Estimated by a model fitted to DFT

Calculations on a tetragonal Hf3Si2(100)/orthorhombic CaBr2(100) stack with ML-r²SCAN+rVV10 (remark: this method failed a lab check: work of separation) yield an ideal work of separation of 0.96 J/m2.
With ML-r²SCAN+rVV10, we obtain for a monoclinic ZnWO4(010)/rhombohedral BaSnF6(01-12) stack an ideal work of separation of 0.65 J/m2.
With ML-r²SCAN+rVV10, we obtain for a trigonal NiTe2(0001)/tetragonal Y2BiO2(101) stack an ideal work of separation of 0.91 J/m2.
With ML-r²SCAN+rVV10, we obtain for a tetragonal SrTiN2(001)/β-In2S3(001) stack an ideal work of separation of 1.02 J/m2.